Estimated by a model fitted to DFT

compound, functional, remark, work of separation W_sep [J/m^2]
I4/mmm Ca4As2O(001) on R-3m LiCoO2(10-14), ML-r2SCAN+rVV10, -, 0.96
HfO₂(011) (Pbca) covered by BiNbO₄(100), ML-r2SCAN+rVV10, -, 1.8
KO(110) covered by hexagonal MoS₂(0001), ML-r2SCAN+rVV10, -, 0.43
MgSiAs₂(001) covered by Ru(101̄0), ML-r2SCAN+rVV10, this method failed a lab check: work of separation, 3.18